A machine-learned model estimated all of the following values to approximate the stated functional; they are not calculations or measurements. Some random noise has been added.

Within ML-estimated HSE06, the pairing energy (isolated neutral defects minus neutral pair, positive if bound) for the first-neighbour pair formed by the H_i defect and the Au_i defect in SnO (P4/nmm) comes to 0.4 eV.
If you need the neutral-state binding energy for the nearest-neighbour configuration of the S monovacancy and one In atom in place of a host Mo atom in monolayer MoS2, ML-estimated HSE06 gives 1.96 eV.
Checked the ML-estimated HSE06 defect-pair binding energy (all species neutral, positive for attraction) for MgO (Fm-3m) with an extra H atom between lattice sites sitting right next to a single Au atom replacing Mg and got about 5.6 eV.
ML-estimated HSE06 puts the binding energy (drop in energy from two distant neutral defects to one neutral pair) for the 1NN complex of Mg at a site normally held by Zn with an interstitial B atom in InGaZnO4 (P2/m) at 1.1 eV.
The value we adopt for the ML-estimated HSE06 defect-pair binding energy (all species neutral, positive for attraction) of monolayer MoTe2 with a single Mo adatom sitting right next to an extra Ni atom on the monolayer is 2.18 eV.
Within ML-estimated HSE06, the pair dissociation energy (energy needed to split the neutral pair into isolated neutral defects) for the Nb interstitial as a nearest neighbour of an extra Al atom between lattice sites in SiO2 (P3221) comes to about 1.24 eV.
System: Mg occupying one Zn site with the In vacancy as its nearest neighbour in InGaZnO4; functional: ML-estimated HSE06; pair binding strength (energy by which the neutral pair lies below its separate neutral constituents): about -0.4 eV.
The table lists the ML-estimated HSE06 binding energy (energy released when two neutral defects form a neutral pair) for the 1NN complex of an interstitial Cu atom with Fe on the Ga sublattice in GaSb (F-43m) as 1.0 eV.
